Surrogate-model predictions

1. monoclinic HfO2, Te on O's site next to Y on Hf's site: ML-HSE06 binding energy with pair and constituents neutral 1.99 eV